Machine-learning estimates, not calculations

* wurtzite GaN, silicon on the gallium site beside sodium in place of one gallium atom: surrogate HSE06 (remark: shallow levels aren't counted) thermodynamic 0/-1 level above the valence band 0.8 eV
* A-type La2O3, C on the La site paired with Sc at a La site: estimated HSE06 energy lowering upon pairing, C_La(+2) + Sc_La(0) → C_La–Sc_La(+2) 0.55 eV
* argutite (GeO2), nearest-neighbor pair of a chromium atom at an interstitial site and a beryllium atom occupying a germanium site: ML-predicted HSE06 (remark: shallow levels aren't counted) ε(+1/0) referenced to the valence band edge 2.34 eV
* zinc-blende ZnSe, Zr on interstitial sites in charge state +2: surrogate r2SCAN migration energy 1.35 eV
* GaP, interstitially diffusing Au, q = +1, zinc-blende: ML-HSE06 activation energy for migration 0.54 eV
* HfZrO4 (Pc), Be_Zr substitution paired with Mg replacing a Zr atom, an ordered alloy: ML-predicted HSE06 charge-conserving binding energy for Be_Zr(+1) + Mg_Zr(0) → Be_Zr–Mg_Zr(+1) 1.69 eV
* diamond cubic Si, nearest-neighbor pair of a Sc atom occupying a Si site and substitutional B on the Si sublattice: ML-estimated HSE06 (remark: shallow levels aren't counted) transition level above valence band (0/-1) 0.42 eV
* InGaZnO4 (P2/m), Fe on the Zn sublattice in the first coordination shell of the Be_In substitutional defect, an ordered alloy: ML-predicted HSE06 (remark: shallow levels aren't counted) ε(+2/+1) − E_V 0.09 eV
* h-BN (P63/mmc), B_N-Ge_B pair: ML-estimated HSE06 (remark: shallow levels aren't counted) ε(+1/0) − E_V 2.04 eV
* cuprite (Cu2O), As_O-Sr_Cu complex: ML-predicted HSE06 complex binding energy, As_O(-1) + Sr_Cu(+1) → As_O–Sr_Cu(0) 0.72 eV
* Al2O3 (C2/m), Ag atom at an interstitial site in the 0 charge state, θ-phase: estimated r2SCAN activation energy for migration 0.19 eV
* CdTe, Br(i) in the +1 charge state, zinc-blende: surrogate HSE06 hopping barrier for long-range diffusion 0.67 eV
* ZrO2, Cr_int(+1), tetragonal: ML-r2SCAN activation energy for migration 2.03 eV
* monoclinic HfO2, interstitial Li atom with a single F atom replacing O as its nearest neighbour: ML-HSE06 (remark: shallow levels aren't counted) transition level above valence band (0/-2) 5.61 eV
* wurtzite AlN (P63mc), Nb on the Al site next to Y replacing an Al atom: estimated HSE06 binding energy (positive if they attract) (between neutral defects) 0.29 eV
* 4H-SiC, vacancy on the silicon site beside a Pd_Si substitution: ML-estimated HSE06 (remark: shallow levels aren't counted) -1/-2 level relative to the VBM 1.85 eV